Compound  Space group  Functional  Estimated E_gap [eV]
V2GaSn  Cmmm  ML-r²SCAN  0.00